Machine-learning estimates, not calculations

Task: estimate the ML-predicted r2SCAN+rVV10 result for Ta(100) [Im-3m] deposited on V3S(110) [I-42m].
Answer: work of separation 3.98 J m⁻²

Task: estimate the ML-predicted r2SCAN+rVV10 result for V(110)/NiSi2(111) (fluorite type) (remark: this method has passed no lab check, and failed one on pairs that react).
Answer: work of separation 4.03 J m⁻²

Task: estimate the ML-predicted r2SCAN+rVV10 result for Co2MnGa(110) [Fm-3m] deposited on Nb2Se(001) [C2/m].
Answer: work of separation 2.14 J m⁻²

Q: What does ML-predicted r2SCAN+rVV10 give for Fm-3m TaN(100) on P-4m2 Si3Ge(110) [diamond structure (100)] (remark: this method failed a lab check: work of separation)?
A: The work of separation is 1.92 J m⁻².

Task: estimate the ML-predicted r2SCAN+rVV10 result for CuGaSe2(110) [I-42d] deposited on Na2PtO2(001) [Immm].
Answer: work of separation 0.37 J m⁻²

Task: estimate the ML-predicted r2SCAN+rVV10 result for Y(0001)/PtSi(210) (MnP type) (remark: this method has passed no lab check, and failed one on pairs that react).
Answer: work of separation 3.44 J m⁻²

Q: What does ML-predicted r2SCAN+rVV10 give for Ir(111) [Fm-3m] deposited on LaSn3(111) [Pm-3m]?
A: The work of separation is 3.33 J m⁻².

Q: What does ML-predicted r2SCAN+rVV10 give for Ti5Al2C3(0001) [R-3m] deposited on Mg2Sn(111) [Fm-3m] (remark: this method failed a lab check: work of separation)?
A: The work of separation is 2.05 J m⁻².

Q: What does ML-predicted r2SCAN+rVV10 give for Pbam Y4C5(100) on P63/mmc AlTi4N3(0001)?
A: The work of separation is 2.5 J m⁻².

Q: What does ML-predicted r2SCAN+rVV10 give for Cu3Au(111)/B-ended MgB2(0001) (aluminium diboride type) (remark: this method has passed no lab check, and failed one on pairs that react)?
A: The work of separation is 3.59 J m⁻².

Q: What does ML-predicted r2SCAN+rVV10 give for P63/mmc Ru(0001) on P63/mmc Pt2Si3(0001)?
A: The work of separation is 3.74 J m⁻².

Task: estimate the ML-predicted r2SCAN+rVV10 result for Sc5Ge3(10-10) [P6_3/mcm] deposited on Gd2BiO2(001) [I4/mmm].
Answer: work of separation 2.33 J m⁻²

Task: estimate the ML-predicted r2SCAN+rVV10 result for Re(0001)/ZnF2(100) (rutile type) (remark: this method has passed no lab check, and failed one on pairs that react).
Answer: work of separation 0.78 J m⁻²

Q: What does ML-predicted r2SCAN+rVV10 give for P63/mmc Ti2GaN(0001) on P-3m1 ZrSe2(0001) (remark: this method failed a lab check: work of separation)?
A: The work of separation is 2.25 J m⁻².

Task: estimate the ML-predicted r2SCAN+rVV10 result for Rh(001)/Sc2Si2O7(110) (thortveitite type) (remark: this method failed a lab check: a work of adhesion's change between two substrates).
Answer: work of separation 1.24 J m⁻²

Q: What does ML-predicted r2SCAN+rVV10 give for SrAu2O4(112) [I4_1/a] deposited on BaMg2P2(10-11) [P-3m1]?
A: The work of separation is 2.44 J m⁻².

Task: estimate the ML-predicted r2SCAN+rVV10 result for Gd2BiO2(001) [I4/mmm] deposited on ZnAl2O4(100) [Fd-3m] (remark: this method failed a lab check: work of separation).
Answer: work of separation 2.89 J m⁻²

Q: What does ML-predicted r2SCAN+rVV10 give for Al(001)/TiO2-ended SrTiO3(001) (cubic perovskite type) (remark: this method failed a lab check: a work of adhesion's change between two substrates)?
A: The work of separation is 1.19 J m⁻².

Task: estimate the ML-predicted r2SCAN+rVV10 result for Sb(0001)/MgF2(100) (rutile type) (remark: this method failed a lab check: a work of adhesion's change between two substrates).
Answer: work of separation 0.21 J m⁻²

Task: estimate the ML-predicted r2SCAN+rVV10 result for Fm-3m TiN(100) on I4/mmm Cs2HgO2(101) (remark: this method failed a lab check: work of separation).
Answer: work of separation 0.65 J m⁻²

Task: estimate the ML-predicted r2SCAN+rVV10 result for P42/mnm MoO2(100) on P213 RhSi(100).
Answer: work of separation 1.38 J m⁻²

Q: What does ML-predicted r2SCAN+rVV10 give for TiW(100) [Fd-3m] [bcc (100)] deposited on MgO(100) [Fm-3m] (remark: this method failed a lab check: work of separation)?
A: The work of separation is 0.9 J m⁻².

Task: estimate the ML-predicted r2SCAN+rVV10 result for BaS3(100) [P-42_1m] deposited on AuBr(001) [P4_2/ncm].
Answer: work of separation 0.25 J m⁻²

Task: estimate the ML-predicted r2SCAN+rVV10 result for ScAlN2(110) [Pmc2_1] [wurtzite (10-10)] deposited on Rb2PtCl6(110) [Fm-3m].
Answer: work of separation 0.79 J m⁻²